| compound | space group | theory | energy separation ΔE to the next valence band [eV] |
|---|---|---|---|
| rhombohedral Mn2P4Se7O7 | R-3 | ML-r2SCAN+U | 0.012 |
| monoclinic GaGeS3 | P21/c | ML-r2SCAN+rVV10 | 0.019 |
| monoclinic KThTaO5 | C2/c | ML-DFT-r2SCAN | 0.163 |
| orthorhombic Sn2(BF4)F3 | Pnma | ML-r2SCAN+rVV10 | 0.001 |
| Tl2CdGeSe2S2 | C2 | ML-DFT-r2SCAN | 0.453 |
| cubic Cs8Cu3BiSb4Te2 | Pn-3 | ML-r2SCAN+rVV10 | 0.000 |
| rhombohedral MgZnS2 | R3m | ML-DFT-r2SCAN | 0.001 |
| RbTlCdGeTe4 | I222 | ML-r2SCAN+rVV10 | 0.082 |
| La4BeZnSe8 | P21/m | ML-r2SCAN+rVV10 | 0.077 |
| orthorhombic Rb5In3Ga2Cl10F10 | Cmcm | ML-r2SCAN+rVV10 | 0.002 |
| triclinic La3In2Bi3O12 | P-1 | ML-r2SCAN+rVV10 | 0.029 |
| orthorhombic Sr2CaMoN4 | Pmmn | ML-DFT-r2SCAN | 0.009 |